Y2Sc4O9 (C2/m) was studied in ML-r2SCAN meta-GGA, where its net spin moment equals 0.00 μB/atom.

Within ML-r2SCAN meta-GGA, rhombohedral Au2GaGe (R-3m, rhombohedral) is found to have an imaginary part of the dielectric constant due to interband transitions at 3 eV of 8.

Within ML-r2SCAN meta-GGA, monoclinic Bi2Sc8O15 (P21, monoclinic) is found to have a me* (DOS) of 2.4 m₀.

Within ML-r2SCAN meta-GGA, cubic Ba9Y6Zr4O26 (Fd-3m, cubic) is found to have an electronic dipole polarizability of 71 Å³ per formula unit.